# Output of a DFT surrogate for materials that may not exist (not first-principles results)

compound  theory  remark  Schottky barrier Φn [eV]
tetragonal WB(001)/orthorhombic Sr₂Ge(001) interface  ML-r2SCAN+rVV10 with HSE06 band edges  this method failed a lab check  0.47
Pm-3m LaMg(100) on Pnma BaH2(001), fit 4  ML-r2SCAN+rVV10 with HSE06 band edges  this method failed a lab check  0.68